## O8SrW3 in P4_2/m
ML-DD-RSH-CAM with spin-orbit coupling results
predicted band gap: 1.01 eV

## aluminium oxyfluoride in Cmcm
ML-hybrid DFT (HSE06) results
predicted band gap: 7.16 eV

## ordered RaTe0.2S0.8 in R-3m
ML-DD-r2SCANH with spin-orbit coupling results
predicted band gap: 2.98 eV

## CaCs2O6Se2 in R-3m
ML-hybrid DFT (HSE06) results
predicted band gap: 5.97 eV

## Li2Y(BH4)S2 in P3
ML-hybrid DFT (HSE06) results
predicted band gap: 3.73 eV

## F4NiSr in Cmc2_1
ML-hybrid DFT (HSE06) results
predicted band gap: 6.30 eV

## Cr2MnO8 in P6_3mc
ML-hybrid DFT (HSE06) results
predicted band gap: 2.92 eV

## H4InIrS8Sr3 in Cmc2_1
ML-G0W0 with spin-orbit coupling results
predicted band gap: 2.91 eV

## V(SH)S in P21/m
ML-hybrid DFT (HSE06) results
predicted band gap: 1.72 eV

## As2MgP2 in P4_12_12
ML-hybrid DFT (HSE06) results
predicted band gap: 1.70 eV

## Ge2Se3Tl2 in C2/m
ML-hybrid DFT (HSE06) results
predicted band gap: 0.38 eV

## CoCrFe2Si2Ti2 in Cc
ML-hybrid DFT (HSE06) results
predicted band gap: 0.70 eV